Estimates, from a fitted model

Columns: ML-estimated band gap [eV]; ML-estimated volume per atom [Å³]
orthorhombic KFe(TeO<sub>3</sub>)<sub>2</sub> (Pnma) = 2.56, 15.51
MgGeAg2O4 = 2.44, 13.60
Ba<sub>2</sub>ZrO<sub>2</sub>Se<sub>2</sub> = 2.08, 23.3
Y<sub>0.03</sub>Bi<sub>0.97</sub>S<sub>2</sub> = 1.16, 24.3
Li2Zn0.5Cd0.5SnSe4 = 1.95, 25.1
CdH<sub>2</sub>SiO<sub>4</sub> = 5.04, 10.56
LiGaBi<sub>3</sub>Se<sub>8</sub> = 0.87, 26.3
Ca<sub>0.96</sub>Sr<sub>0.04</sub>TeSnO<sub>5</sub> = 3.87, 14.90